Surrogate-model predictions

We ran ML-r²SCAN+rVV10 on Pm-3m NdHg(110) on Cmcm HfGe2(021) and found that its work of separation per unit area is 2 J m⁻². When cadmium selenide (110) [F-43m] grown on indium arsenide (110) [F-43m] is calculated with ML-r²SCAN+rVV10, the work of separation per unit area is 1.1 J m⁻². We ran ML-r²SCAN+rVV10 on Pm-3m Ni3Ge(100) on P-62m CaAgP(10-10) (remark: this method failed a lab check: work of separation) and found that its work of separation per unit area is 3.4 J m⁻². We ran ML-r²SCAN+rVV10 on palladium silicide (0001) [P-62m] grown on 6H silicon carbide (0001)A (remark: this method failed a lab check: work of separation) and found that its work of separation per unit area is 3.5 J m⁻². When titanium monosilicide (001) [Pnma] grown on PtSn2 (110) [Fm-3m] is calculated with ML-r²SCAN+rVV10, the work of separation per unit area is 1.8 J m⁻². When dysprosium (0001) [P63/mmc] grown on YGe (010) [Cmcm] is calculated with ML-r²SCAN+rVV10, the work of separation per unit area is 2.3 J m⁻². When Fm-3m CoSi2(110) on Pnma MoO3(100) is calculated with ML-r²SCAN+rVV10 (remark: this method failed a lab check: work of separation), the work of separation per unit area is 1.3 J m⁻². When ZrRh3 (100) [Pm-3m] grown on BaNbO3 (100) [Pm-3m] is calculated with ML-r²SCAN+rVV10, the work of separation per unit area is 3.2 J m⁻². We ran ML-r²SCAN+rVV10 on copper (111) [Fm-3m] grown on cesium tellurium bromide (111) [Fm-3m] (remark: this method failed a lab check: work of separation) and found that its work of separation per unit area is 0.7 J m⁻². We ran ML-r²SCAN+rVV10 on I4/mcm W5Si3(101) on Pm-3m CoAl(110) and found that its work of separation per unit area is 4 J m⁻². When copper (001)/B-terminated aluminium diboride-type niobium diboride (0001) is calculated with ML-r²SCAN+rVV10 (remark: this method has passed no lab check, and failed one on pairs that react), the interface separation energy is 3.5 J m⁻². When vanadium diboride (10-11) [P6/mmm] grown on YGe (001) [Cmcm] is calculated with ML-r²SCAN+rVV10, the work of separation per unit area is 2.5 J m⁻². We ran ML-r²SCAN+rVV10 on P63/mmc Nb2AlC(0001) on Fddd BaAu2P4(001) (remark: this method failed a lab check: work of separation) and found that its work of separation per unit area is 3.9 J m⁻². We ran ML-r²SCAN+rVV10 on NbAu2 (11-20) [P6/mmm] grown on titanium digermanide (111) [Fddd] and found that its work of separation per unit area is 2.6 J m⁻². We ran ML-r²SCAN+rVV10 on I4/mmm NbGa3(001) on F-43m ScPtSb(110) (remark: this method failed a lab check: work of separation) and found that its work of separation per unit area is 2.2 J m⁻². We ran ML-r²SCAN+rVV10 on titanium ditelluride (0001) [P-3m1] grown on Cu2MgSiSe4 (010) [Pmn21] (remark: this method failed a lab check: work of separation) and found that its work of separation per unit area is 0.3 J m⁻². When tungsten ditelluride (001) [Pmn21] grown on actinium dihydride (111) [Fm-3m] is calculated with ML-r²SCAN+rVV10, the work of separation per unit area is 1 J m⁻². We ran ML-r²SCAN+rVV10 on Fm-3m BaS(100) on I-42m Cu2HgSiTe4(001) and found that its work of separation per unit area is 0.7 J m⁻². When sodium telluride (110) [Fm-3m] grown on copper zinc germanium sulfide (110) [I-42m] is calculated with ML-r²SCAN+rVV10, the work of separation per unit area is 0.7 J m⁻². When Pnma Cd2GeAs4(001) on F-43m BeS(110) is calculated with ML-r²SCAN+rVV10, the work of separation per unit area is 0.3 J m⁻². When gold (111) [Fm-3m] grown on osmium diantimonide (010) [Pnnm] is calculated with ML-r²SCAN+rVV10 (remark: this method failed a lab check: work of separation), the work of separation per unit area is 1.5 J m⁻². We ran ML-r²SCAN+rVV10 on molybdenum monoboride (001) [I41/amd] grown on molybdenum dioxide (001) [P42/mnm] and found that its work of separation per unit area is 2.2 J m⁻². We ran ML-r²SCAN+rVV10 on P4/nmm TaMoN(001) on C2 Ni5Ge3(100) and found that its work of separation per unit area is 2.1 J m⁻². When palladium monosilicide (011) [Pnma] grown on Y3GaO6 (110) [Cmc21] is calculated with ML-r²SCAN+rVV10 (remark: this method failed a lab check: work of separation), the work of separation per unit area is 1.6 J m⁻². We ran ML-r²SCAN+rVV10 on RuAl(110) on SiC(11−20) (4H structure) (remark: this method failed its lab check) and found that its interface separation energy is 3.6 J m⁻². We ran ML-r²SCAN+rVV10 on P42/nmc HfO2(100) on P-31m PbSb2O6(10-11) and found that its work of separation per unit area is 1.7 J m⁻². When Cmcm VB(010) on Pm-3m Cu3Au(110) is calculated with ML-r²SCAN+rVV10, the work of separation per unit area is 3.9 J m⁻². When P-62m CaAgAs(0001) on R-3m RbLaS2(0001) is calculated with ML-r²SCAN+rVV10, the work of separation per unit area is 0.8 J m⁻². When Fm-3m Co2FeAl(110) on P-43m Cu3TaSe4(110) is calculated with ML-r²SCAN+rVV10 (remark: this method failed a lab check: work of separation), the work of separation per unit area is 1.3 J m⁻². We ran ML-r²SCAN+rVV10 on magnesium iodide (0001) [P-3m1] grown on strontium peroxide (001) [I4/mmm] and found that its work of separation per unit area is 0.2 J m⁻². When vanadium phosphide (10-10) [P63/mmc] grown on zirconium disulfide (0001) [P-3m1] is calculated with ML-r²SCAN+rVV10 (remark: this method failed a lab check: work of separation), the work of separation per unit area is 0.5 J m⁻². When Fd-3m Ti2C(110) on Immm Nb3B4(001) is calculated with ML-r²SCAN+rVV10, the work of separation per unit area is 4.4 J m⁻².